Estimates only: a machine-learned model predicted what each named method would give, and no value below is a calculation or measurement. Some random noise has been added.

At the ML-predicted HSE level, the interstitial binding energy (relative to the existing neutral cluster and a distant neutral interstitial, positive if bound) for the defect in diamond-cubic germanium made by adding a single Nb interstitial to a single Bi4V defect is 0.78 eV.
What does ML-predicted HSE give for the complex binding energy for neutral pair from neutral constituents (positive means attraction) of Ta on Ge's site next to interstitial H in zinc-blende SiGe (F-43m, an ordered alloy)? about 1.4 eV.
The trap binding energy (last interstitial only, all species neutral, positive if trapped) that ML-predicted HSE assigns to interstitial Al trapped by a vacancy decorated with four C on adjacent substitutional sites in germanium is about 5.7 eV.
Our ML-predicted HSE estimate of the complex binding energy (energy cost of separating the pair) for neutral pair from neutral constituents for the complex formed by substitutional Si and interstitial Ti in diamond-cubic germanium (Fd-3m, #227) is 0.6 eV.
The ML-predicted HSE result for the capture energy (drop in energy on adding one neutral interstitial to the neutral cluster) of a monovacancy with four Zn substituted in its first shell in Ge after capturing a single Mo interstitial is 2.2 eV.
With the ML-predicted HSE functional, the interstitial binding energy (relative to the existing neutral cluster and a distant neutral interstitial, positive if bound) for the defect in diamond-cubic Ge (Fd$\bar{3}$m, No. 227) made by adding the F interstitial to a vacancy with four Bi on neighbouring lattice sites works out to 0.95 eV.
When a substitutional yttrium impurity neighboring the sodium interstitial in elemental silicon is treated with ML-predicted HSE, the complex binding energy (neutral pair from neutral constituents, positive = bound) is 2.1 eV.
For the complex formed by a Pd substitutional on Ge and a Sc substitutional on Ge in zinc blende Si0.5Ge0.5 (an ordered alloy), the ML-predicted HSE binding energy (positive if they attract) (between neutral defects) is 0.7 eV.
Evaluating the attachment energy (one extra neutral interstitial joining a neutral cluster, positive if bound) for the N_i defect held at a single P3V defect in diamond-cubic Ge (Fd-3m) with ML-predicted HSE gives 2.5 eV.
The ML-predicted HSE functional places the total association energy (energy released when the vacancy and all dopants come together, all species neutral) for the vacancy-centred NS3V cluster in diamond-cubic Ge (Fd-3m) at 8.3 eV.
With exchange and correlation described by ML-predicted HSE, the stepwise interstitial binding energy for the defect in diamond cubic silicon (#227) made by adding interstitial Ta to a vacancy whose nearest neighbours include two P (remark: all defects neutral) is 2.59 eV.
If you need the total cluster binding energy for a monovacancy with one B and two Be substituted in its first shell in Si-I (remark: all defects neutral), ML-predicted HSE gives about 3.7 eV.
